* BaLaCuSe3 (Cmcm): ML-r2SCAN+rVV10 energy of formation -1.87 eV per atom